# ML estimates for materials that may not exist (not simulated directly)

crystalline HfTa on amorphous HfSiO4; ML-r²SCAN (remark: a learned potential made the glass; this method failed a lab check); effective gate work function φm,eff 4.0 eV
MgBr6 (magnesium bromide) (space group P-1); ML-r2SCAN+rVV10; predicted E_gap 1.7 eV
CsLiFeMoO5 (space group C2/c); ML-r2SCAN+U; hole effective mass mh* 13 m0
ordered Hg0.25Cd0.5Zn0.25O (space group Pmn21); ML-r²SCAN; E_form -1.1 eV/atom